ML-DFT (r2SCAN) gives amorphous MgO-Al₂O₃-TiO₂ (19.7 mol% TiO₂ and 15.6 mol% Al₂O₃, balance MgO) (remark: a learned potential made the glass) a predicted band gap including tail states of 3.4 eV.

ML-hybrid DFT (HSE06) gives amorphous SrO-SiO₂-Al₂O₃ (41.7 mol% SiO₂ and 7 mol% Al₂O₃, balance SrO) (remark: a learned potential made the glass) a predicted band gap including tail states of 5.2 eV.

ML-DFT (r2SCAN) predicts that a-Mg0.48Si0.36Sr0.16O1.241N0.079 (remark: a learned potential made the glass) has a predicted band gap including tail states of 3.6 eV.

ML-hybrid DFT (HSE06) gives amorphous Al₂O₃-SiO₂-La₂O₃ (35.9 mol% Al₂O₃ and 16.8 mol% La₂O₃, balance SiO₂) (remark: a learned potential made the glass) a predicted band gap including tail states of 5.6 eV.

ML-r2SCAN+D3 gives amorphous As₃₉S₃₂Se₁₇Ge₁₂ (remark: a learned potential made the glass) a predicted electronic gap not counting tail states of 1.8 eV.

ML-hybrid DFT (HSE06) gives amorphous SrO-SiO₂-Al₂O₃-Y₂O₃ (44.8 mol% SiO₂, 6.6 mol% Al₂O₃ and 2.7 mol% Y₂O₃, balance SrO) (remark: a learned potential made the glass) a predicted band gap including tail states of 5.3 eV.

ML-DFT (r2SCAN) gives a-Ga0.86La0.12Al0.02O0.896N0.403 (remark: a learned potential made the glass) a predicted band gap including tail states of 2.5 eV.

ML-hybrid DFT (HSE06) predicts that Si₂₇.₉Ti₄.₁Al₂.₄O₆₁.₇N₃.₉ glass (remark: a learned potential made the glass) has a predicted band gap including tail states of 4.0 eV.

ML-hybrid DFT (HSE06) predicts that amorphous Te₆₇As₁₈S₁₅ (remark: a learned potential made the glass) has a predicted electronic gap not counting tail states of 1.3 eV.

ML-hybrid DFT (HSE06) gives amorphous Si₀.₅₈Al₀.₄₂O₁.₃₂N₀.₃₁ (remark: a learned potential made the glass) a predicted band gap including tail states of 4.8 eV.

ML-DFT (r2SCAN) gives amorphous Mg64Sb36 oxynitride with 17% N (remark: a learned potential made the glass) a predicted band gap including tail states of 2.5 eV.

ML-hybrid DFT (HSE06) gives amorphous As29Te71 (remark: a learned potential made the glass) a predicted electronic gap not counting tail states of 1.2 eV.

ML-r2SCAN+D3 gives amorphous Ge31Ga7Se47Te15 (remark: a learned potential made the glass) a predicted electronic gap not counting tail states of 1.4 eV.

ML-DFT (r2SCAN) gives amorphous La₀.₄₁Si₀.₄₁Sc₀.₁₈O₁.₅₆N₀.₁ (remark: a learned potential made the glass) a predicted band gap including tail states of 3.9 eV.

ML-r2SCAN+D3 predicts that amorphous S₅₈Al₄₂ (remark: a learned potential made the glass) has a predicted electronic gap not counting tail states of 3.0 eV.

ML-DFT (r2SCAN) gives amorphous Si₀.₇₆Y₀.₁₇La₀.₀₇O₁.₃₇N₀.₃₄ (remark: a learned potential made the glass) a predicted band gap including tail states of 3.7 eV.

ML-DFT (r2SCAN) predicts that amorphous SiO₂-MgO-Al₂O₃ (22.6 mol% MgO and 2.6 mol% Al₂O₃, balance SiO₂) (remark: a learned potential made the glass) has a predicted band gap including tail states of 4.5 eV.

ML-hybrid DFT (HSE06) predicts that amorphous Al₂O₃-SrO-Ga₂O₃ (40.8 mol% Al₂O₃ and 13.1 mol% Ga₂O₃, balance SrO) (remark: a learned potential made the glass) has a predicted band gap including tail states of 4.8 eV.

ML-r2SCAN+D3 predicts that amorphous Te₄₄Ge₂₀Si₁₆As₁₄Se₆ (remark: a learned potential made the glass) has a predicted electronic gap not counting tail states of 1.2 eV.

ML-hybrid DFT (HSE06) gives amorphous As12Ge6Se66S16 (remark: a learned potential made the glass) a predicted electronic gap not counting tail states of 2.3 eV.

ML-hybrid DFT (HSE06) predicts that amorphous Al₂O₃-SiO₂-Sc₂O₃ (35.8 mol% Al₂O₃ and 10.2 mol% Sc₂O₃, balance SiO₂) (remark: a learned potential made the glass) has a predicted band gap including tail states of 5.6 eV.

ML-hybrid DFT (HSE06) predicts that amorphous Te₆₅Sb₃₅ (remark: a learned potential made the glass) has a predicted electronic gap not counting tail states of 1.2 eV.

ML-hybrid DFT (HSE06) gives amorphous Al₂O₃-Sc₂O₃-TiO₂-SiO₂ (18.4 mol% Sc₂O₃, 14 mol% TiO₂ and 10.5 mol% SiO₂, balance Al₂O₃) (remark: a learned potential made the glass) a predicted band gap including tail states of 4.7 eV.

ML-DFT (r2SCAN) predicts that amorphous Si43La30Ta27 oxide (remark: a learned potential made the glass) has a predicted band gap including tail states of 4.1 eV.

ML-DFT (r2SCAN) gives amorphous MgO-Y₂O₃-TiO₂ (24.2 mol% Y₂O₃ and 12.4 mol% TiO₂, balance MgO) (remark: a learned potential made the glass) a predicted band gap including tail states of 3.5 eV.

ML-hybrid DFT (HSE06) predicts that amorphous Si₀.₈₃Y₀.₁₇O₁.₁₇N₀.₅ (remark: a learned potential made the glass) has a predicted band gap including tail states of 4.6 eV.

ML-DFT (r2SCAN) predicts that amorphous Si71Al29 oxynitride with 23% N (remark: a learned potential made the glass) has a predicted band gap including tail states of 3.9 eV.

ML-hybrid DFT (HSE06) gives amorphous Ti44La33Si16Ta7 oxide (remark: a learned potential made the glass) a predicted band gap including tail states of 4.6 eV.

ML-hybrid DFT (HSE06) predicts that amorphous Si₀.₇₉Ti₀.₂₁O₂ (remark: a learned potential made the glass) has a predicted band gap including tail states of 5.1 eV.

ML-r2SCAN+D3 gives amorphous S₄₀Ga₂₇Si₂₂Se₁₁ (remark: a learned potential made the glass) a predicted electronic gap not counting tail states of 2.1 eV.

ML-r2SCAN+D3 gives amorphous Zn₀.₂₅Se₀.₇₅ (remark: a learned potential made the glass) a predicted electronic gap not counting tail states of 1.5 eV.

ML-DFT (r2SCAN) predicts that amorphous Te60La37Ni3 oxide (remark: a learned potential made the glass) has a predicted band gap including tail states of 2.8 eV.